Estimated by a model fitted to DFT

- monoclinic ZrO2 (space group P21/c), W on the Zr sublattice and Ba substituting for Zr on neighbouring sites: surrogate HSE06 (remark: shallow levels aren't counted) location of ε(-1/-2) above the valence band edge 3.99 eV
- TiO2 (space group P42/mnm), +1 state of Ni_int, rutile: ML-predicted r2SCAN kinetic barrier to long-range diffusion 0.44 eV
- β-Si3N4, Sn at a site normally held by Si directly beside C occupying one N site: estimated HSE06 neutral complex dissociation energy 0.16 eV
- zinc-blende ZnSe, single Cr interstitial and Ba at a site normally held by Zn side by side: ML-predicted HSE06 complex binding energy for total charge 0 0.11 eV
- polar orthorhombic HfO2, nearest-neighbour configuration of Nb on the Hf sublattice and one Lu atom in place of a host Hf atom: ML-predicted HSE06 (remark: shallow levels aren't counted) energy of the -3/-4 transition above the valence band top 5.87 eV
- wurtzite ZnO (space group P63mc), C_O-Si_Zn complex: ML-HSE06 binding energy at E_F = mid-gap 0.95 eV
- Si2N2O (space group Cmc21), migration of interstitial Ti, orthorhombic, charge +4: estimated r2SCAN rate-limiting migration barrier 1.23 eV
- ordered zinc-blende SiGe (space group F-43m), interstitial vanadium diffusion, +1 charge state: ML-r²SCAN migration barrier 1.11 eV